Estimated by a model fitted to DFT

| compound | theory | work of separation [J/m²] |
|---|---|---|
| C15 YRh2 (111) grown on fcc Ac (111) | ML-estimated r2SCAN+rVV10 | 2.69 |